Machine-learning estimates, not calculations

Calculations on Ag on Ga's site next to Ge on Ga's site in α-GaN with ML-estimated HSE06 yield a neutral binding energy of 2.91 eV.